Machine-learning estimates, not calculations

hexagonal Tc(10-11)/CsCl-type TmTl(110) interface / estimated r²SCAN+rVV10 / work of separation W_sep: 3.34 J/m^2
F-43m YNiSb(110) on F-43m ScAuSn(100) / estimated r²SCAN+rVV10 / work of separation W_sep: 1.95 J/m^2